Estimated by a model fitted to DFT

compound & space group & system & theory & migration barrier [eV] \\
\hline
gallium mononitride & - & migration of the $\mathrm{Zr_{Ga}}$–$\mathrm{V_{Ga}}$ pair, 2- charge state & ML-r2SCAN meta-GGA & 2.37 \\
CdTe & F-43m & Si migration by the interstitial mechanism, zinc-blende, charge +2 & ML-estimated r2SCAN meta-GGA & 0.67 \\